Machine-learning estimates, not calculations

Calculations on Zn(10-10) [P63/mmc] with a Cr5B3(001) [I4/mcm] overlayer with estimated r2SCAN+rVV10 yield a work of separation of 3.93 J/m².
With estimated r2SCAN+rVV10, we obtain for ZrN(100) [Fm-3m] with a La2BiO2(103) [I4/mmm] overlayer a work of separation of 1.52 J/m².